Machine-learning estimates, not calculations

Within estimated HSE06, the 1NN complex of one Be atom in place of a host Hf atom with Al on the Hf sublattice in monoclinic HfO2 is found to have an energy released by the reaction Al_Hf(0) + Be_Hf(0) → Al_Hf–Be_Hf(0) of 1.5 eV.